Within ML-r2SCAN+rVV10, a single iron impurity atom in Bi (#12) is found to have a heat of solution ΔH_sol from the pure element of 1.7 eV.
Within ML-r²SCAN, a single gallium impurity atom in body-centered cubic Mo is found to have a heat of solution ΔH_sol from the pure element of -0.2 eV.
A single iridium impurity atom in Sn (#141) was studied in ML-r²SCAN, where its heat of solution ΔH_sol from the pure element equals 0.2 eV.
Within ML-r²SCAN, a dilute Hf solute in Mn (P4132) is found to have a heat of solution ΔH_sol from the pure element of 0.1 eV.
A single phosphorus impurity atom in In (#141) was studied in ML-r²SCAN, where its heat of solution ΔH_sol from the pure element equals 0.8 eV.
A single tellurium impurity atom in Sr (#194) was studied in ML-r²SCAN, where its heat of solution ΔH_sol from the pure element equals -2.5 eV.
A single chromium impurity atom in bcc W was studied in ML-r²SCAN, where its heat of solution ΔH_sol from the pure element equals 0.4 eV.
A single ruthenium impurity atom in Ge (#139) was studied in ML-r²SCAN, where its heat of solution ΔH_sol from the pure element equals 0.5 eV.